Estimates for ideal, clean interfaces

[surrogate r2SCAN+rVV10] I4/mcm Hf2Si(001) on Pnma LaAsTe(101) (remark: this method failed a lab check: work of separation): interfacial work of separation = 1.9 J m⁻²
[surrogate r2SCAN+rVV10] Pm-3m RuAl(100) on Cmcm LaRh(111): interfacial work of separation = 3.8 J m⁻²